La5Ag4Sn in P4/mmm by ML-r²SCAN => ρλ product along the best axis 16 ×10⁻¹⁶ Ω m²
ZrRh₂Cu in #123 by ML-r²SCAN => absorptive part of the interband relative permittivity at 0.5 eV 30
MnCdSn2As4 in I-4 by ML-r²SCAN + spin-orbit coupling => valence-band spin splitting 0.2 meV
Ti₃Ni₂B in #10 by ML-r²SCAN => reflectivity for light of wavelength 633 nm 50 %